Estimated by a model fitted to DFT

tetragonal Sr$_{2}$Nb$_{5}$O$_{9}$(001) on cubic ScPdSb(100)
functional: estimated r²SCAN+rVV10
remark: this method failed a lab check: work of separation
work of separation per unit area: 1.2 J m⁻²

fcc Rh(111) on L12 VIr$_{3}$(110)
functional: estimated r²SCAN+rVV10
work of separation per unit area: 5 J m⁻²

C15 YRh$_{2}$(110) on rhombohedral KLaO$_{2}$(10$\bar{1}$4)
functional: estimated r²SCAN+rVV10
remark: this method failed a lab check: work of separation
work of separation per unit area: 1.4 J m⁻²

cubic BaSnO$_{3}$(110) on spinel Mg$_{2}$GeO$_{4}$(110)
functional: estimated r²SCAN+rVV10
work of separation per unit area: 3.3 J m⁻²

Cu(001) bonded to HfN(110)
functional: estimated r²SCAN+rVV10
remark: this method has passed no lab check, and failed one on pairs that react
interface separation energy: 3 J m⁻²

CsCl-type TmTl(110) on orthorhombic Ir$_{2}$Si(010)
functional: estimated r²SCAN+rVV10
work of separation per unit area: 3.5 J m⁻²

CdSb-type ZnAs(010) on cubic ErNiSb(110)
functional: estimated r²SCAN+rVV10
work of separation per unit area: 1.5 J m⁻²

P42/mnm IrO2(110) on P213 FeSi(100)
functional: estimated r²SCAN+rVV10
remark: this method failed a lab check: work of separation
work of separation per unit area: 3.2 J m⁻²